# Approximate values from a learned model for possibly hypothetical materials (not first-principles results)

Formula	Symmetry	Theory	Remark	Result
glassy Se0.7In0.12As0.11Zr0.07	-	ML-r²SCAN with HSE06's shift	a learned potential made the glass; this method failed a lab check	predicted Tauc band gap 1.46 eV
BeBaSe2(100) slab	Pnma, No. 62	ML-r2SCAN	-	ionization energy 4.98 eV